tetragonal MoO$_2$ (101) contact on orthorhombic GeAsSe (001)
functional: ML-r2SCAN+rVV10 with HSE06 band edges
remark: this method failed a lab check
n-type barrier height: 0.65 eV

Fm-3m Rh(111) on Pnma Ba3GeO(010)
functional: ML-r2SCAN+rVV10 with HSE06 band edges
remark: this method failed a lab check
n-type barrier height: 0.85 eV

Im-3m Nb(100) on Pmn21 Cu2CdSiSe4(010)
functional: ML-r2SCAN+rVV10 with HSE06 band edges
remark: this method failed a lab check
n-type barrier height: 0.69 eV

Fm-3m ZrN(100) on F-43m GaN(110)
functional: ML-r2SCAN+rVV10 with HSE06 band edges
remark: this method failed a lab check
n-type barrier height: 0.75 eV

orthorhombic BaPd (010) contact on tetragonal Ba$_2$PbO$_4$ (001)
functional: ML-r2SCAN+rVV10 with HSE06 band edges
remark: this method failed a lab check
n-type barrier height: -0.20 eV

orthorhombic BaPd (010) contact on tetragonal ScVO$_4$ (101)
functional: ML-r2SCAN+rVV10 with HSE06 band edges
remark: this method failed a lab check
n-type barrier height: 0.27 eV

cubic BaMoO$_3$ (100) contact on cubic Dy$_2$O$_3$ (110)
functional: ML-r2SCAN+rVV10 with HSE06 band edges
remark: this method failed a lab check; 4f levels left out
n-type barrier height: 1.79 eV

Pm-3m RuAl(100) on I-42d CuBSe2(110)
functional: ML-r2SCAN+rVV10 with HSE06 band edges
remark: this method failed a lab check
n-type barrier height: 1.52 eV